We used a machine-learned model to estimate what the named method would give for every value below; these are not calculations or measurements. Some random noise has been added.

[ML-r2SCAN+rVV10] The interfacial work of separation (both surfaces relaxed, impurity retained by the one that binds it more strongly) for Ni(111) in contact with Y2SiO5(-111) (X2 oxyorthosilicate structure) across an interface containing 5.3 Cl atoms per square nanometre (remark: this method failed a lab check: a work of adhesion's change between two substrates) is 0.6 J/m2.
The relaxed separation work that ML-r2SCAN+rVV10 assigns to Fe(110) on β-NaFeO2-type MgSiN2(100) with O at a coverage of 0.45 ML trapped beneath the film (remark: this method failed its lab check) is 1.3 J/m2.
The relaxed film-substrate work of separation for V(110) in contact with Zr-ended Zr2SnC(0001) (211 MAX structure) across an interface containing O at an areal density of 8.2 nm^-2 (remark: this method has passed no lab check, and failed one on pairs that react), according to ML-r2SCAN+rVV10, is 3.14 J/m2.
The predicted relaxed separation energy per unit area for a film of Pd(001) on MoO2(100) (tugarinovite structure) with 1.05 ML of O at the interface (remark: this method has passed no lab check, and failed one on pairs that react), using ML-r2SCAN+rVV10, is 2.6 J/m2.
At the ML-r2SCAN level, the work of adhesion (energy per area to part the interface into relaxed surfaces, leaving the impurity where the energy is lower) for a film of Ag(001) on C40-type TaSi2(0001) with 5.1e14 atoms/cm² of S at the interface (remark: not checked against measurements) is 0.58 J/m2.
In the ML-r2SCAN+rVV10 description of TiN(001)/molybdenum disilicide-type MoSi2(001) with 4.9e14 atoms/cm² of H between film and substrate (remark: this method has passed no lab check, and failed one on pairs that react), the relaxed work of separation is 1.3 J/m².
For a system consisting of Zr(0001) bonded to La2O3(0001) (A-type sesquioxide structure) with 7.5 atoms of C per square nanometre in between (remark: not checked against measurements), the ML-r2SCAN work of separation is 1.5 J/m².
